## a-Si–Al–Mg–B–O–N (23.6 at.% Si, 6.8 at.% Al, 5.6 at.% Mg, 4 at.% B, 42 at.% O and 18 at.% N)
ML-r²SCAN with HSE06's shift results
remark: a learned potential made the glass; this method failed a lab check
estimated E$_{Tauc}$: 5.47 eV

## a-Mg–Si–Te–O–N (17.2 at.% Mg, 13.5 at.% Si, 10.2 at.% Te, 47.8 at.% O and 11.2 at.% N)
ML-r²SCAN with HSE06's shift results
remark: a learned potential made the glass; this method failed a lab check
estimated E$_{Tauc}$: 3.92 eV